Crystal & Symmetry & System & Theory & Remark & Result \\
\hline
In2PaO4(AsO4) & #51 & neutral O vacancy (V_O), in the oxygen-rich limit & ML-r²SCAN & - & ΔEf 2.23 eV \\
SrCu2V2O8 & #122 & - & ML-r²SCAN & - & effective mass of a hole (m*h) 14.6 mₑ \\
Pd5SnSi & #123 & - & ML-PBEsol + spin-orbit coupling & - & electrical resistivity at 300 K 12.5 micro-ohm cm \\
Ni3PdGaGe & #187 & - & ML-r²SCAN & - & K0 176 GPa \\
ML HfS2 contacted by Re(0001) & - & - & ML-r2SCAN+rVV10 & - & unrelaxed interfacial cleavage energy 1.43 J/m2 \\
Hf9MgV2B18 & #107 & - & ML-GGA-PBEsol & - & electrical resistivity at 300 K 15.0 micro-ohm cm \\
BaPdTeO6 & P312 & Sm on Pd's site & ML-HSE & further charges may be stable; 4f levels left out & trap level Et − Ev (0/1-) 0.75 eV \\
a-Se0.54Sb0.22Ge0.2As0.04 & - & - & ML-r2SCAN+D3 & a learned potential made the glass & formation energy per atom -0.13 eV atom⁻¹ \\